| Compound | Space group | Method | Incompressibility [GPa] |
|---|---|---|---|
| LaMgPt2 | R-3m | ML-r2SCAN | 96 |
| Ni20Sn3B6 | Fm-3m | ML-r2SCAN | 223 |
| AuInP2 | C2/m | ML-r2SCAN | 76 |
| LiSi8GeP5N7 | P21 | ML-r2SCAN | 116 |
| LaIn7SbIr2Pd5 | I4/mmm | ML-r2SCAN | 118 |
| U2TiC2 | I4/mmm | ML-r2SCAN | 150 |
| MgAg2ZnGa | P3m1 | ML-r2SCAN | 78 |
| Zn4In6Bi7 | Im-3m | ML-r²SCAN+rVV10 | 45 |
| Y6Bi8SbSe3S2 | P21/m | ML-r2SCAN | 55 |
| La3GaPtO8 | Cmc21 | ML-r²SCAN+rVV10 | 133 |
| SO3 | Cmcm | ML-r2SCAN | 16 |
| ordered Mg0.5Zn0.5Te | Cm | ML-r²SCAN+rVV10 | 43 |
| Ti5FeSr4 | P4/mmm | ML-r2SCAN | 32 |
| BaTi2Se5 | Cm | ML-r2SCAN | 37 |
| Ba2CaMg2PaAgS8 | Imma | ML-r²SCAN+rVV10 | 59 |
| Nb14RuIr | Cmmm | ML-r2SCAN | 199 |